Output of a DFT surrogate for known or invented materials

Tl3InSn3As6O24 [Pc]; ML-r2SCAN shifted to the HSE06 gap; static refractive index n(0): 1.8